README: all listed values are machine-learned estimates of what the stated method would give and should not be cited as calculations or measurements. Some random noise has been added.

Surrogate r2SCAN puts the solute segregation energy (energy with the dopant at its preferred interface site less that with it in the semiconductor) for Co at an interstitial site where HfZn2 meets Si(110) (remark: an idealized interface) at -2.2 eV.
Checked the surrogate r2SCAN+rVV10 work of separation (relaxed, with the impurity staying on whichever surface gives the lower energy) for the Al(001)/TaSi2(0001) (C40 structure) stack with 12.2 atoms of F per square nanometre between the layers (remark: this method has passed no lab check, and failed one on pairs that react) and got 1.25 J/m2.
Note on a defect pair in InGaZnO4 with the Pt_Zn substitutional defect next to Ta at a site normally held by Ga: neutral complex binding energy with surrogate HSE06 is 0.9 eV.
What does surrogate HSE06 give for the pairwise binding energy of O at a site normally held by Si and substitutional Mg on the Ge site side by side in SiGe, ordered as zinc blende (the real alloy is random) (remark: all defects neutral)? 3.4 eV.
The value we adopt for the surrogate HSE06 stepwise interstitial binding energy of interstitial Ni bound to a vacancy whose nearest neighbours include four C in silicon (remark: all defects neutral) is 1.26 eV.
Within the surrogate HSE06 approximation, the pair dissociation energy (energy needed to split the neutral pair into isolated neutral defects) for Sb on the Ge sublattice paired with interstitial vanadium at nearest-neighbour distance in germanium takes the value 0.4 eV.
Surrogate r2SCAN interface segregation energy (lowest-energy interface site minus semiconductor bulk site) for the Re (hcp)/Si(110) interface with substitutional C on the Si site (remark: an idealized interface): -0.13 eV.
The surrogate r2SCAN+rVV10 value of the relaxed separation work for Cu(111) bonded to IrO2(101) (rutile structure) with an amount of Cl equivalent to 0.44 ML in between (remark: this method has passed no lab check, and failed one on pairs that react) is 0.8 J/m².
Turning to TiSi-ended Ti5Si3(10-11) (Mn5Si3 structure) covered first with an amount of Cl equivalent to 0.92 ML and then with In(101) (remark: this method has passed no lab check, and failed one on pairs that react), the surrogate r2SCAN+rVV10 work of separation after relaxation amounts to 0.6 J/m2.
For a system consisting of a pair of adjacent defects in ZrSiO4 comprising one N atom in an interstitial position and a single Li atom replacing Si, the surrogate HSE06 association energy (energy released on pairing, with all species neutral) is about 5.2 eV.
Note that the surrogate r2SCAN+rVV10 relaxed work of adhesion for C54-type TiSi2(111) covered first with H at 4.5 atoms per nm² and then with Sb(0001) (remark: this method has passed no lab check, and failed one on pairs that react) is about 0.5 J/m².
Surrogate HSE06 predicts the neutral-pair binding energy (positive when the pair is more stable than its separate neutral parts) for the S interstitial and the Sb_S substitutional defect side by side in WS2 (P63/mmc) to be -0.2 eV.
Applied to substitutional Zn at the interface that Si(110) forms with Cu3Se2 (relaxed from COD 9009856) (remark: an idealized interface), surrogate r2SCAN gives the interfacial segregation energy (energy at the preferred interface site, taking the semiconductor interior as zero) as about -1.2 eV.
Modelling an extra Au atom between lattice sites in the interfacial region of Pt/Ge(110) (remark: an idealized interface) with surrogate r2SCAN, one finds that the interface segregation energy (lowest-energy interface site minus semiconductor bulk site) is -2.03 eV.
The table lists the surrogate r2SCAN+rVV10 relaxed work of adhesion for the Au(111)/RuO2(110) (rutile structure) stack with 9.4 atoms of C per square nanometre between the layers (remark: this method has passed no lab check, and failed one on pairs that react) as about 0.75 J/m².
